According to ML-r2SCAN, Ni8Si3Pu12 (space group P-62m) has a cohesive energy of 4.4 eV/atom.

At the ML-r2SCAN level, Pt7Rh (space group No. 225) shows a unscreened plasma energy of free electrons of 7.5 eV.

At the ML-HSE06 level, Bi2SbPSe4 (space group No. 8) shows an estimated least direct gap of 0.9 eV.

At the ML-r2SCAN level, YSc2N3 (space group No. 15) (at a temperature of 300 K) shows a lattice thermal diffusivity of 3.9 mm²/s.

According to ML-r2SCAN shifted to the HSE06 gap, SrScUO6 (space group P-31c) has an efficiency of an ideal solar cell 0.5 μm thick by direct absorption of 1 %.

According to ML-r2SCAN, Ni4Cu4Ga (space group I4/mmm) has a largest atomic moment of 0.31 μB.

According to ML-r2SCAN shifted to the HSE06 gap, V12CaGa2S24 (space group No. 44) has an onset of direct absorption at 1 per μm of 1.2 eV.

At the ML-r2SCAN with spin–orbit coupling level, B24H30Cl2N2O6 (space group No. 2) shows a valence spin splitting of 0.0 meV.